Formula; Space group; Case; Functional; Surface energy per unit area [J/m^2]
La3NdO6; Ia-3; (111)-oriented surface; ML-r2SCAN meta-GGA; 0.8